These calculated values have been blurred a little, so none is exact

Formula, Case, Theory, (0/−) CTL below the CBM [eV]
4H-carborundum, defect pair of Ge substituting for Si and Ti substituting for Si, approximate HSE06 hybrid DFT, 0.33